Predictions of a model fitted to DFT for real and hypothetical materials (not calculations):

compound; symmetry; system; method; remark; result
Ba2Sr4Sc4PdSe11; Cc, monoclinic; -; ML-r²SCAN; -; electron effective mass m* 2.9 m_e
ordered Cd0.8Zn0.2Te; I-4, tetragonal; -; ML-HSEsol; -; total (electronic + ionic) dielectric constant 10.0
PbCdTeO6; P-31c; -; ML-r2SCAN+rVV10; -; ΔH_f -1.16 eV/atom
Ni(111) on Ga2O3(100) (β-gallia structure); -; -; ML-r2SCAN+rVV10 with HSE06 band edges; -; n-type SBH 0.59 eV
cubic BeTe(110) on an orthorhombic ZnCl2(010) substrate; -; -; ML-r2SCAN+rVV10 with HSE06 band edges; -; valence band discontinuity ΔE_v (positive if higher in BeTe) 3.38 eV
amorphous Ge23Sb21S33Se23; -; -; ML-r2SCAN+rVV10; a learned potential made the glass; formation energy per atom -0.18 eV/atom
Ni2Se; P-3m1, trigonal; (02-21) surface; ML-r2SCAN+rVV10; -; work function φ 4.77 eV
NaMnF6; Cm, monoclinic; -; ML-r2SCAN+U; without LO-TO splitting; highest phonon wavenumber at q = 0 (without LO–TO splitting) 695 1/cm
chalcopyrite BeGeN2; -; -; ML-r²SCAN; -; average linear thermal expansion coefficient at 300 K 3.9 10⁻⁶/K
Al2VS5; Cmcm, orthorhombic; (011) surface; ML-r²SCAN; -; work function φ 5.89 eV
interface of In0.1875Al0.8125As0.1875Sb0.8125 with GaSb on a (001) InP0.125Sb0.875 substrate; -; -; ML-HSE06 + SOC; this method failed a lab check; valence band discontinuity ΔE_v (positive if higher in In0.1875Al0.8125As0.1875Sb0.8125) -0.43 eV
V(110) on YB6(111) (calcium hexaboride structure); -; -; ML-r2SCAN+rVV10; this method failed a lab check; interfacial cleavage energy 3.82 J/m^2
27.4La2O3-33.1ZrO2-28GeO2-11.5HfO2 glass (mol%); -; -; ML-r2SCAN+rVV10; a learned potential made the glass; formation energy per atom -3.33 eV/atom
TiN(001) bonded to TiAl-terminated antiperovskite-type Ti3AlN(001); -; -; ML-r2SCAN+rVV10; this method failed a lab check; interfacial cleavage energy 2.16 J/m^2
CdInGaSe3O; P1, triclinic; temp. 300 K; ML-r2SCAN+rVV10; -; lattice thermal conductivity κ_l in the absence of isotopic disorder 3.5 W/m·K
Zr5B4; Pnma, orthorhombic; single B ↔ Zr site swap, charge: 0; ML-r²SCAN; -; energy cost of swapping two nearby atoms 6.35 eV
Ba₅Sb₄; Cmce; Eu at the Sb position; ML-r2SCAN+rVV10 with HSE06 band edges; further charges may be stable; trap level E_t − E_v (0/−) 0.36 eV
P14Te86 glass; -; -; ML-r2SCAN+rVV10; a learned potential made the glass; dens. 5.45 g/cm^3
SmYN2; I2_13, cubic; -; ML-PBEsol; -; G 87 GPa
orthorhombic NiSb2(101)/cubic HoNiSb(110) junction; -; -; ML-r2SCAN+rVV10; this method failed a lab check; work of separation (WoS) 1.74 J/m^2
Bi2SO5; P-1, triclinic; -; ML-r2SCAN+rVV10; -; ΔH_f -1.40 eV/atom
monolayer ZrS2 in contact with V(110); -; -; ML-r2SCAN+rVV10; -; work of separation without relaxation 3.41 J/m^2
NaScOS; F-43m, cubic; -; ML-r2SCAN+rVV10; -; predicted band gap 2.81 eV
AlSbO3; R-3, rhombohedral; -; ML-r2SCAN+rVV10; -; directionally averaged lattice thermal conductivity κ_l at 300 K for a monoisotopic composition (Peierls–Boltzmann equation, r2SCAN) 30.7 W/m·K